Rough figures, taken from calculations and perturbed at random

Hf0.5Zr0.5O2 in hafnia's polar orthorhombic form, with Hf and Zr in alternate (001) planes, nearest-neighbor pair of Si substituting for Hf and N substituting for O | approximate HSE06 (remark: N_O–Si_Hf(+4) has rearranged away from the named sites) | stabilization energy of the pair in N_O(+4) + Si_Hf(0) → N_O–Si_Hf(+4): 2.99 eV